# ML estimates for materials that may not exist

Formula, Symmetry, Theory, Result
ZnHgSnCl6, C2/m, ML-DFT-HSE06, electronic permittivity 3.70
Sr2MgAsP, Cmc21, ML-DFT-HSE06, electronic permittivity 7.04
NaScO2(O2), Cm, ML-DFT-r2SCAN, electronic permittivity by r2SCAN 3.19
PrLu3Sc4I8O8, P-1, ML-DFT-r2SCAN, electronic permittivity by r2SCAN 4.39
RbOCP, R3m, ML-DFT-r2SCAN, electronic permittivity 2.65
BaCoTeMoO8, C2/m, ML-r2SCAN+U and HSE06, electronic permittivity 3.72
Li6Al4GaAgTe11, C2, ML-DFT-HSE06, electronic permittivity 5.70
DyZnAsO, R-3m, ML-DFT-HSE06, electronic permittivity 8.00